These calculated values have been blurred a little, so none is exact

| Formula | Symmetry | Case | Theory | Remark | Result |
|---|---|---|---|---|---|
| AlN | - | pair made of Ge at the Al position and Ti at the Al position | approximate HSE06 hybrid DFT | - | (+1/−1) CTL above the VBM 4.77 eV |
| ferroelectric orthorhombic HfO2 | - | pair made of Sc at the Hf position and Ti at the Hf position | approximate HSE06 hybrid DFT | - | association energy for neutral pair from neutral constituents (isolated defects minus complex) -0.27 eV |
| GaN | - | pair made of Be at the Ga position and Mg at the Ga position | approximate HSE06 hybrid DFT | - | association energy for E_F at the CBM (isolated defects minus complex) -0.27 eV |
| CdTe | - | pair made of Ga at the Cd position and Ga at the Cd position | approximate HSE06 hybrid DFT | - | (+2/0) CTL below the CBM 0.24 eV |
| ordered Hf0.5Zr0.5O2 | No. 7 | pair made of Si at the Hf position and Sr at the Hf position, ordered alloy phase | approximate HSE06 hybrid DFT | the host may rearrange around Si_Hf–Sr_Hf(0) | association energy for Si_Hf× + Sr_Hf× ⇌ (Si_Hf–Sr_Hf)× (isolated defects minus complex) 1.89 eV |
| bixbyite Sc2O3 | No. 206 | diffusion of O-site Cl via O vacancies, 1+ charge state | approximate HSE06 hybrid DFT | At the lowest form or the saddle a carrier is only weakly bound, and spreads over much of the supercell | migration energy (E_m) for three-dimensional transport 2.94 eV |
| beta-Ga2O3 | No. 12 | pair made of Si at the Ga position and Si at the Ga position | approximate HSE06 hybrid DFT | - | association energy for neutral pair from neutral constituents (isolated defects minus complex) 0.07 eV |
| 3C-SiC | No. 216 | interstitial Mn diffusion, 2+ charge state, unpaired electrons: 5 | approximate HSE06 hybrid DFT | - | migration energy (E_m) for three-dimensional transport 2.43 eV |
| theta-Al2O3 | No. 12 | N at the O position | approximate HSE06 hybrid DFT | - | (0/−1) CTL above the VBM 2.57 eV |
| zircon-type HfSiO4 | - | pair made of N at the O position and Ti at the Hf position | approximate HSE06 hybrid DFT | - | association energy for N_O′ + Ti_Hf′′ ⇌ (N_O–Ti_Hf)′′′ (isolated defects minus complex) -1.25 eV |
| zinc blende Si0.5Ge0.5 | - | pair made of As at the Si position and a Ge vacancy, ordered alloy phase | approximate HSE06 hybrid DFT | As_Si–v_Ge(+1) can rearrange into a lower defect; As_Si–v_Ge(0) can rearrange into a lower defect; at or just beyond a band edge in HSE06 | (+1/0) CTL above the VBM -0.23 eV |
| 2H-MoS2 | - | pair made of W at the Mo position and an interstitial H atom | approximate HSE06 hybrid DFT | - | (0/−1) CTL above the VBM 0.79 eV |
| α-quartz SiO2 | No. 154 | interstitial Ge diffusion, neutral charge state | approximate r2SCAN meta-GGA | r2SCAN's barrier changed by +0.38 eV from the smaller supercell to the larger, so it may not be converged in the cell's size; The lowest form's or the saddle's largest moves, in the smaller cell and then in HSE06, add up to over 0.8 Å, so HSE06's value is less sure | E_mig along [0 0 1] 1.27 eV |
| α-SnO | No. 129 | pair made of F at the O position and Ga at the Sn position | approximate HSE06 hybrid DFT | - | (+2/0) CTL above the VBM 0.73 eV |
| InGaZnO4 | No. 10 | pair made of Hf at the In position and Sn at the Ga position, ordered alloy phase | approximate HSE06 hybrid DFT | Hf_In–Sn_Ga(+2) can rearrange into a lower defect | association energy for neutral pair from neutral constituents (isolated defects minus complex) -0.09 eV |
| GaAs | - | pair made of a Ga antisite on the As site and an interstitial Li atom | approximate HSE06 hybrid DFT | - | association energy for Ga_As′′ + Li_i• ⇌ (Ga_As–Li_i)′ (isolated defects minus complex) 0.61 eV |